According to ML-DFT-r2SCAN, a neutral missing nitrogen atom (v_N) in Pa3HN (#221) (nitrogen-rich environment) has a defect formation enthalpy ΔHf of 4.1 eV. According to ML-DFT-HSE06, CdSiTa2O8 (C2/c) has a static relative permittivity of 18. At the ML-r2SCAN with HSE06 band edges level, YSe deposited on Si(111) (remark: this method failed a lab check) shows an n-SBH of 0.5 eV. According to ML-r2SCAN+rVV10 with HSE06 band edges, cubic GaSb(110) on top of cubic RbI(100), lattice match 2 has a ΔEv (GaSb relative to RbI) of 1.9 eV. According to ML-DFT-r2SCAN, Y3O3Se (#148) has a mh* of 4 m_0. At the ML-r2SCAN with HSE06 band edges level, an aluminum substitutional on tungsten (Al_W) in double perovskite Ca2MgWO6 (growth conditions giving the lowest defect formation energy) (remark: further charges may be stable) shows a formation energy with the Fermi level at midgap of 2.1 eV. At the ML-DFT-r2SCAN level, Na3Be2CdAs2N (#20) shows a mean κ_lat at 300 K with no phonon–isotope scattering (r2SCAN phonon BTE) of 2.6 W m-1 K-1. According to ML-r2SCAN, quasi-harmonic to first order, Ta3Ga4SbO16 (P21) has a r²SCAN orientation-averaged coefficient of linear thermal expansion at 300 K of 5 ×10⁻⁶ K⁻¹. At the ML-r2SCAN with HSE06 band edges level, ZrBi deposited on GaN(0001) (remark: this method failed a lab check) shows an n-SBH of 0.5 eV. According to ML-RPBE, P5Rh2(110) (#72) has a ΔE_ads(H2O) at the RPBE level of -0.3 eV. At the ML-DFT-r2SCAN level, MgGa2SnAs4(210) (#31) shows a surface energy σ of 0.6 J/m^2. At the ML model of a dielectric-dependent hybrid+SOC level, the NaxAg1−xNbO3 (x = 0.5)/BaxSr1−xHfO3 (x = 0.5) heterojunction, strained to LaScO3 (001) (remark: this method failed a lab check) shows a ΔEc (Ba0.5Sr0.5HfO3 relative to Na0.5Ag0.5NbO3) of 2.5 eV.